The room-temperature ML-estimated workfunction of Pt3O comes to 5.46 eV.